At the ML-r2SCAN+rVV10 level, Na2LiScCl6 [Pm, no. 6] shows a hole mass parallel to the c-axis of 3 m0. At the ML-r2SCAN + spin-orbit coupling level, Na12Sr2CaIn6Te18 [P21/c] shows a spin splitting of the valence band of 0.0 meV.